Estimates from a network trained on simulations for real and hypothetical materials.

crystal; space group; functional; result
SrO3; Aea2, no. 41; ML-r²SCAN; largest harvesting figure 12.23 GPa
Sr2Na2ZnO2Se2; I4/mmm; ML-r²SCAN; strongest infrared line's intensity 1093 km/mol